At the ML-DFT-r2SCAN level, an amorphous SiO2–HfO2 dielectric stack incorporating a layer of La–Bi–O with cation fractions of 50% La and 50% Bi (remark: a learned potential made the glass; this method failed a lab check; the HfO2 is largely crystalline) shows a ΔVT of -0.713 V.
At the ML-DFT-r2SCAN level, an amorphous SiO2–HfO2 dielectric stack incorporating a layer of Pm–Sc–O with cation fractions of 75% Pm and 25% Sc (remark: a learned potential made the glass; this method failed a lab check; the HfO2 is largely crystalline) shows a ΔVT of -0.469 V.
According to ML-DFT-r2SCAN, amorphous SiO2/HfO2 with an oxide layer of 75% Rb and 25% Y (remark: a learned potential made the glass; this method failed a lab check; the HfO2 is largely crystalline) has a ΔVT of -1.736 V.
According to ML-DFT-r2SCAN, the amorphous SiO2/HfO2 interface with 3.6×10¹⁴ cesium atoms per cm² added as an oxide layer (remark: a learned potential made the glass; this method failed a lab check; the HfO2 is largely crystalline) has a ΔVT of -2.185 V.
According to ML-DFT-r2SCAN, an amorphous SiO2–HfO2 dielectric stack incorporating a layer of Bi–Ge–O with cation fractions of 75% Bi and 25% Ge (remark: a learned potential made the glass; this method failed a lab check; the HfO2 is largely crystalline) has a ΔVT of -0.615 V.
According to ML-DFT-r2SCAN, amorphous SiO2/HfO2 with an oxide layer of 75% Tb and 25% Yb (remark: a learned potential made the glass; this method failed a lab check; the HfO2 is largely crystalline) has a ΔVT of -0.389 V.
According to ML-DFT-r2SCAN, the amorphous SiO2/HfO2 interface with 10.9×10¹⁴ scandium atoms per cm² added as an oxide layer (remark: a learned potential made the glass; this method failed a lab check; the HfO2 is largely crystalline) has a ΔVT of -0.118 V.
At the ML-DFT-r2SCAN level, an amorphous SiO2–HfO2 dielectric stack incorporating a layer of Ag–Ba–O with cation fractions of 75% Ag and 25% Ba (remark: a learned potential made the glass; this method failed a lab check; the HfO2 is largely crystalline) shows a ΔVT of -1.099 V.
At the ML-DFT-r2SCAN level, an amorphous SiO2–HfO2 dielectric stack incorporating a layer of Bi–Ti–O with cation fractions of 50% Bi and 50% Ti (remark: a learned potential made the glass; this method failed a lab check; the HfO2 is largely crystalline) shows a ΔVT of -0.402 V.
According to ML-DFT-r2SCAN, an amorphous SiO2–HfO2 dielectric stack incorporating a layer of Nd–Ba–O with cation fractions of 75% Nd and 25% Ba (remark: a learned potential made the glass; this method failed a lab check; the HfO2 is largely crystalline) has a ΔVT of -0.848 V.
At the ML-DFT-r2SCAN level, amorphous SiO2/HfO2 with an oxide layer of 50% Ce and 50% Ta (remark: a learned potential made the glass; this method failed a lab check; the HfO2 is largely crystalline) shows a ΔVT of -0.438 V.
At the ML-DFT-r2SCAN level, an amorphous SiO2–HfO2 dielectric stack incorporating a layer of La–Ca–O with cation fractions of 75% La and 25% Ca (remark: a learned potential made the glass; this method failed a lab check; the HfO2 is largely crystalline) shows a ΔVT of -0.736 V.
At the ML-DFT-r2SCAN level, an amorphous SiO2–HfO2 dielectric stack incorporating a layer of Ga–Ho–O with cation fractions of 50% Ga and 50% Ho (remark: a learned potential made the glass; this method failed a lab check; the HfO2 is largely crystalline) shows a ΔVT of -0.146 V.
At the ML-DFT-r2SCAN level, amorphous SiO2/HfO2 with an oxide layer of 75% Sc and 25% Mo (remark: a learned potential made the glass; this method failed a lab check; the HfO2 is largely crystalline) shows a ΔVT of -0.146 V.
At the ML-DFT-r2SCAN level, amorphous SiO2/HfO2 with an oxide layer of 75% Ti and 25% Nd (remark: a learned potential made the glass; this method failed a lab check; the HfO2 is largely crystalline) shows a ΔVT of -0.186 V.
At the ML-DFT-r2SCAN level, an amorphous SiO2–HfO2 dielectric stack incorporating a layer of Cs–Ga–O with cation fractions of 75% Cs and 25% Ga (remark: a learned potential made the glass; this method failed a lab check; the HfO2 is largely crystalline) shows a ΔVT of -1.750 V.
At the ML-DFT-r2SCAN level, the amorphous SiO2/HfO2 interface with 10.9×10¹⁴ indium atoms per cm² added as an oxide layer (remark: a learned potential made the glass; this method failed a lab check; the HfO2 is largely crystalline) shows a ΔVT of -0.168 V.
According to ML-DFT-r2SCAN, an amorphous SiO2–HfO2 dielectric stack incorporating a layer of Ra–Te–O with cation fractions of 50% Ra and 50% Te (remark: a learned potential made the glass; this method failed a lab check; the HfO2 is largely crystalline) has a ΔVT of -1.106 V.
At the ML-DFT-r2SCAN level, an amorphous SiO2–HfO2 dielectric stack incorporating a layer of In–Ra–O with cation fractions of 50% In and 50% Ra (remark: a learned potential made the glass; this method failed a lab check; the HfO2 is largely crystalline) shows a ΔVT of -0.832 V.
According to ML-DFT-r2SCAN, an amorphous SiO2–HfO2 dielectric stack incorporating a layer of Yb–Ti–O with cation fractions of 75% Yb and 25% Ti (remark: a learned potential made the glass; this method failed a lab check; the HfO2 is largely crystalline) has a ΔVT of -0.153 V.
According to ML-DFT-r2SCAN, amorphous SiO2/HfO2 with an oxide layer of 50% La and 50% Zr (remark: a learned potential made the glass; this method failed a lab check; the HfO2 is largely crystalline) has a ΔVT of -0.400 V.
At the ML-DFT-r2SCAN level, an amorphous SiO2–HfO2 dielectric stack incorporating a layer of Nb–Sn–O with cation fractions of 75% Nb and 25% Sn (remark: a learned potential made the glass; this method failed a lab check; the HfO2 is largely crystalline) shows a ΔVT of -0.217 V.
At the ML-DFT-r2SCAN level, an amorphous SiO2–HfO2 dielectric stack incorporating a layer of V–La–O with cation fractions of 75% V and 25% La (remark: a learned potential made the glass; this method failed a lab check; the HfO2 is largely crystalline) shows a ΔVT of -0.323 V.
At the ML-DFT-r2SCAN level, amorphous SiO2/HfO2 with an oxide layer of 75% Ra and 25% Be (remark: a learned potential made the glass; this method failed a lab check; the HfO2 is largely crystalline) shows a ΔVT of -0.974 V.